Machine-learning estimates, not calculations

According to estimated HSE06, a sulfur–indium defect pair (S_O–Inᵢ) in bixbyite In₂O₃ (remark: shallow levels aren't counted) has an ε(+3/+1) − E_v of 2.47 eV.
According to surrogate HSE06, an aluminum–nitrogen defect pair (Al_W–Nᵢ) in 2H-WS₂ (P6₃/mmc) (remark: shallow levels aren't counted) has an ε(0/-2) − E_v of 0.47 eV.